Predictions of a model fitted to DFT for materials that may not exist (not simulated directly)

WO(0001) (P-6m2) / ML-RPBE / DFT-RPBE adsorption energy E_ads of N: -1.24 eV
SiAsSe4O (R-3) / ML-r²SCAN+rVV10 / bulk modulus B0: 18.4 GPa
VMnAl2 (F-43m) / ML-DFT-r2SCAN / heat of formation: -0.25 eV per atom
CsGdTi2Fe2O9 (P21) / ML-r²SCAN+U / hole mass: 4.8 m0
CsAlSi3As4 (P2) / ML-DFT-r2SCAN / bulk modulus B0: 27.2 GPa
Ag, Ti at infinite dilution / ML-DFT-r2SCAN / solution energy relative to the elemental solute: 0.60 eV
ZrSiTe–monolayer PbI2 interface / ML-r²SCAN+rVV10 / work of separation without relaxation: 0.19 J/m²
MgZr8Nb6In5 (C2/m) / ML-DFT-r2SCAN / estimated electronic band gap: 0.00 eV
Ta2Si3As(001) (P21/m) / ML-DFT-r2SCAN / electron work function: 4.96 eV
YMg4La (Pmma) / ML-DFT-r2SCAN / plasma frequency ωp: 2.52 eV
Zr5TaC6 (Cmme) / ML-DFT-r2SCAN / bulk modulus B0: 252 GPa
TlCaTeBr(11-26) (R3m) / ML-r²SCAN+rVV10 / ionization energy: 4.93 eV
Na2SrUTe4 (P2/m) / ML-DFT-HSE06 / estimated electronic band gap: 1.62 eV
Nd2Hg2SiO7 (P-421m) / ML-DFT-r2SCAN / static relative permittivity: 15.2
graphite–monolayer ZrNCl interface / ML-r²SCAN+rVV10 with HSE06 band edges (remark: this method failed a lab check) / electron injection barrier: 0.24 eV
IrBe(211) (Pm-3m) / ML-DFT-r2SCAN / electron work function: 4.91 eV
Sb(0001) on B-ended ZrB2(0001) (aluminium diboride structure) / ML-r²SCAN+rVV10 (remark: this method failed a lab check) / interfacial cleavage energy: 1.60 J/m²
CuMnPu2O8 (Cmmm) / ML-DFT-r2SCAN (remark: without LO-TO splitting) / top zone-centre optical mode: 677 cm⁻¹
ZrMo2O8 (C2/m) / ML-r²SCAN and r²SCAN+rVV10 / high-frequency dielectric constant: 4.12
AlRuO4 (Cmmm) / ML-DFT-r2SCAN / shear modulus of elasticity: 119 GPa
Ag(110)–monolayer h-BN interface / ML-r²SCAN+rVV10 / work of separation without relaxation: 0.39 J/m²
Cs6Ac6Ru3PtCl28 (P-1) / ML-DFT-HSE06 / estimated electronic band gap: 2.11 eV
GeO2-Ga2O3-P2O5-ZrO2 glass (16.1 mol% Ga2O3, 12.4 mol% ZrO2 and 8.1 mol% P2O5, balance GeO2) / ML-r²SCAN+rVV10 (remark: a learned potential made the glass) / density: 3.99 g cm⁻³
Ta2O5-BaO glass (41.3 mol% BaO, balance Ta2O5) / ML-r²SCAN+rVV10 (remark: a learned potential made the glass) / density: 7.13 g cm⁻³
Hf2Cr3Ir (P63/mmc) / ML-DFT-r2SCAN / plasma frequency ωp: 2.20 eV
CTeO5 (Ima2) / ML-r²SCAN+rVV10 / heat of formation: -1.06 eV per atom
ordered Si2AgSb1.5As1.5 (Imm2), silver–silicon anti-site defect pair, charge: 0 / ML-r²SCAN+rVV10 / total energy change on exchanging the positions of two nearby atoms: 1.16 eV
CoPt on amorphous HfO2 / ML-DFT-r2SCAN (remark: a learned potential made the glass; this method failed a lab check) / WF_eff: 4.81 eV
MgO-Y2O3-HfO2 glass (28.9 mol% HfO2 and 20.5 mol% Y2O3, balance MgO) / ML-r²SCAN+rVV10 (remark: a learned potential made the glass) / Young's modulus (Y): 126 GPa
Ge0.0625Si0.9375/Ge0.28125Si0.71875 heterostructure, coherently strained to (001)-oriented Si0.9375Sn0.0625 / ML-HSE06 + SOC (remark: this method failed a lab check) / conduction-band offset (second layer minus the first layer): 0.19 eV
amorphous Ge27As11Se36Te26 / ML-r²SCAN+D3 (remark: a learned potential made the glass) / estimated gap without tail states: 1.26 eV
ordered CdTe0.5Se0.25S0.25 (I-4) / ML-DFT-r2SCAN / r2SCAN high-frequency relative permittivity: 6.92